Estimates, from a fitted model

# ML-estimated work function φ [eV]; ML-estimated heat of formation [eV/atom]; ML-estimated compression modulus [GPa]
Fm-3m Co0.5Ni0.5C0.96 | 5.0 0.12 230
RhGe2 | 4.7 -0.41 150
RhB12 | 5.0 -0.12 230
F | 6.5 -0.22 4.0
La0.1Ca0.9B6 | 2.8 -0.44 170
Ti5.04Si2.44Al0.416Ni0.104 | 4.0 -0.73 140
In2Te2S | 5.0 -0.52 27
Sb5Te8 | 5.0 -0.12 36